Values estimated by a neural network for possibly hypothetical materials.

We ran ML-r2SCAN meta-GGA on the Sc-Co-Ni-Ga compound ScCoNiGa (No. 216) and found that its mean imaginary part of the interband dielectric function from 800 to 2500 nm is 24.0.
We ran ML-r2SCAN meta-GGA on Ba6Ta2Pt (C222) and found that its mean imaginary part of the interband dielectric function from 800 to 2500 nm is 25.0.
When the Ca-Pd-Y compound Ca₃Pd₃Y₈ (No. 71) is calculated with ML-r2SCAN meta-GGA, the mean imaginary part of the interband dielectric function from 800 to 2500 nm is 34.2.
When the strontium niobium oxide Sr₆Nb₄O₁₅ (No. 15) is calculated with ML-r2SCAN meta-GGA, the mean imaginary part of the interband dielectric function from 800 to 2500 nm is 4.1.
When Ti3Os2Zn (P4/mmm) is calculated with ML-r2SCAN meta-GGA, the mean imaginary part of the interband dielectric function from 800 to 2500 nm is 29.3.
We ran ML-r2SCAN meta-GGA on Ti2NiB2 (P4/mbm) and found that its mean imaginary part of the interband dielectric function from 800 to 2500 nm is 29.9.
When the nickel rhodium silicide NiRhSi₂ (No. 99) is calculated with ML-r2SCAN meta-GGA, the mean imaginary part of the interband dielectric function from 800 to 2500 nm is 14.3.
We ran ML-r2SCAN meta-GGA on LaNiIn (Pnma) and found that its mean imaginary part of the interband dielectric function from 800 to 2500 nm is 38.2.